CoSi(100)/Ca2GeO4(010) by ML-r2SCAN+rVV10 (remark: this method failed a lab check) => W_sep 1.2 J/m^2
Fm-3m BaF2(111) on Cmc21 Si2N2O(110) by ML-r2SCAN+rVV10 (remark: this method failed a lab check) => W_sep 1.4 J/m^2
Mo3Al2C(100)/MoSe2(0001) by ML-r2SCAN+rVV10 (remark: this method failed a lab check) => W_sep 1.2 J/m^2
Pb2ZrTiO6(110) [perovskite (100)]/SiC2N4(111) by ML-r2SCAN+rVV10 (remark: this method failed a lab check) => W_sep 1.4 J/m^2
Mg(0001)/GdGaO3(100) by ML-r2SCAN+rVV10 (remark: this method failed a lab check) => W_sep 1.3 J/m^2
Ba3P4(010)/TiN(100) by ML-r2SCAN+rVV10 (remark: this method failed a lab check) => W_sep 0.7 J/m^2
P6/mmm LaCu2(0001) on Cmcm CaSO4(001) by ML-r2SCAN+rVV10 (remark: this method failed a lab check) => W_sep 0.5 J/m^2
LaPb3(111)/Lu2Si2O7(110) by ML-r2SCAN+rVV10 (remark: this method failed a lab check) => W_sep 0.7 J/m^2